Estimates from a network trained on simulations for real and hypothetical materials (not calculations):

We ran ML-DFT-r2SCAN on the (0001) facet of mercury calcium oxide HgCaO₂ in R-3m, #166 (from the bulk band edges) and found that its VBM depth below vacuum is 5.11 eV.

We ran ML-DFT-r2SCAN on the (010) facet of serrabrancaite (MnPO₄·H₂O) (from the bulk band edges) and found that its VBM depth below vacuum is 7.87 eV.

We ran ML-DFT-r2SCAN on the (010) nickel molybdate surface in P2/c, #13 (from the bulk band edges) and found that its VBM depth below vacuum is 6.75 eV.

We ran ML-DFT-HSE06 on the (10-1) facet of scandium molybdenum sulfide Sc₂Mo₂S₇ in P2₁, #4 (from the bulk band edges) and found that its VBM depth below vacuum is 6.06 eV.

When the (010) Ho₃BO₆ surface in Cmc2₁, #36 (from the bulk band edges) is calculated with ML-DFT-r2SCAN (remark: 4f levels left out), the VBM depth below vacuum is 6.97 eV.

We ran ML-DFT-r2SCAN on the (201) ordered In₀.₄Al₀.₆N surface in Cmc2₁, #36 (from the bulk band edges) and found that its VBM depth below vacuum is 5.79 eV.

We ran ML-DFT-r2SCAN on the (110) Mg₂Ge₃O₈ surface in C2/m, #12 (from the bulk band edges) and found that its VBM depth below vacuum is 7.97 eV.

We ran ML-DFT-HSE06 on the (010) facet of calcium cadmium antimonide Ca₂CdSb₂ in Cmc2₁, #36 (from the bulk band edges) and found that its VBM depth below vacuum is 3.38 eV.

We ran ML-DFT-r2SCAN on the (010) Rb₉Li₂Mg₄ZrPb₈ surface in P-1, #2 (from the bulk band edges) and found that its VBM depth below vacuum is 2.02 eV.

We ran ML-DFT-HSE06 on the (001) magnesium metasilicate surface in Pnma, #62 (from the bulk band edges) and found that its VBM depth below vacuum is 8.26 eV.

We ran ML-DFT-HSE06 on the (313) surface of Y2Mo4O15 in Fdd2 (from the bulk band edges) and found that its VBM depth below vacuum is 9.23 eV.

When the (010) boron monoselenide surface in Cmc2₁, #36 (from the bulk band edges) is calculated with ML-DFT-HSE06, the VBM depth below vacuum is 5.46 eV.

When the (0001) facet of strontium manganese titanium oxide Sr₃MnTi₂O₉ in P-3m1, #164 (from the bulk band edges) is calculated with ML-DFT-r2SCAN, the VBM depth below vacuum is 4.92 eV.

We ran ML-DFT-r2SCAN on the (10-1) barium thiosilicate surface in P2₁/m, #11 (from the bulk band edges) and found that its VBM depth below vacuum is 4.58 eV.

We ran ML-DFT-HSE06 on the (110) barium zirconate surface in C2/c, #15 (from the bulk band edges) and found that its VBM depth below vacuum is 5.93 eV.

When the (11-1) Si₂TeS₂ surface in Cc, #9 (from the bulk band edges) is calculated with ML-DFT-HSE06, the VBM depth below vacuum is 6.20 eV.

We ran ML-DFT-HSE06 on the (11-1) SrFe₂(SeO₃)₄ surface in P2/c, #13 (from the bulk band edges) and found that its VBM depth below vacuum is 7.39 eV.

When the (20-1) cesium tungstate surface in C2/m, #12 (from the bulk band edges) is calculated with ML-DFT-r2SCAN, the VBM depth below vacuum is 5.51 eV.

When the (001) surface of DyV2O4 in Fddd (from the bulk band edges) is calculated with ML-r²SCAN+U (remark: 4f levels left out), the VBM depth below vacuum is 3.50 eV.

We ran ML-DFT-HSE06 on the (101) facet of strontium magnesium antimonide SrMg₂Sb₂ in I4/mmm, #139 (from the bulk band edges) and found that its VBM depth below vacuum is 3.92 eV.

When the (100) Ba₂GeTe₂Se₂ surface in P2₁/m, #11 (from the bulk band edges) is calculated with ML-DFT-HSE06, the VBM depth below vacuum is 5.03 eV.

We ran ML-DFT-HSE06 on the (100) surface of Sr2SiO3Cl2 in I4/m (from the bulk band edges) and found that its VBM depth below vacuum is 6.71 eV.

We ran ML-DFT-HSE06 on the (021) C₃₆H₃₀Ge₂O₂ surface in P-1, #2 (from the bulk band edges) and found that its VBM depth below vacuum is 5.82 eV.

When the (10-10) surface of K3V(SO4)2 in P-3m1 (from the bulk band edges) is calculated with ML-DFT-r2SCAN, the VBM depth below vacuum is 3.76 eV.